Rough figures, taken from calculations and perturbed at random

crystal & space group & case & theory & transition level for +1/0 relative to the VBM [eV] \\
\hline
HfO2 & Pca21 & complex of Si on the Hf site and an O atom at an interstitial site & approximate HSE06 & 1.61 \\